Surrogate-model predictions

Calculations on Cmcm TaB(010) on Fm-3m K2PtCl6(100) with ML-estimated r2SCAN+rVV10 (remark: this method failed a lab check: work of separation) yield a separation work of 1.07 J m⁻².